Estimates, from a fitted model

ML-estimated index of refraction
NH$_{4}$CuCl$_{3}$, 1.8
Mn3Sb2O6, 2.1
CuAlKF$_{6}$, 1.4
Fe2Mo3S13Tl2, 2.9
MnIO$_{3}$, 2.0
MnH4SBr2O4, 1.7
Sr$_{4}$B$_{4}$Mo$_{3}$O$_{19}$, 1.9
AlKGeO$_{4}$, 1.6
CuRbF$_{3}$ (Pnma), 1.6
Al4Ag3F15, 1.5
Ag$_{2}$SeS$_{4}$, 2.7
SrFe$_{2}$Si$_{2}$O$_{8}$, 1.8
HgAu2Cl4, 2.1
P$_{2}$H$_{8}$Cd$_{2}$Te$_{3}$O$_{12}$ (P2$_{1}$3), 1.8
CuLa$_{4}$SrP$_{2}$O$_{13}$, 1.9